RaSrSiS4 in P21/m; ML-r2SCAN and r2SCAN+rVV10; low-frequency dielectric constant 12.2